Machine-learning estimates, not calculations

Task: estimate the estimated r2SCAN+rVV10 result for P-6m2 WN(10-10) on P-3m1 ThCu2P2(0001) (remark: this method failed a lab check: work of separation).
Answer: work per unit area to separate the interface into two free surfaces 1 J/m^2

Q: What does estimated r2SCAN+rVV10 give for hexagonal Tc (10-11)/rhombohedral MgCN2 (11-20) (remark: this method failed a lab check: work of separation)?
A: The work per unit area to separate the interface into two free surfaces is 1.34 J/m^2.

Task: estimate the estimated r2SCAN+rVV10 result for monoclinic Y2MoO6 (010)/rhombohedral Ga2O3 (01-12).
Answer: work per unit area to separate the interface into two free surfaces 2.05 J/m^2

Task: estimate the estimated r2SCAN+rVV10 result for hexagonal CdS (0001)A/cubic GaAs (111)A.
Answer: work per unit area to separate the interface into two free surfaces 0.87 J/m^2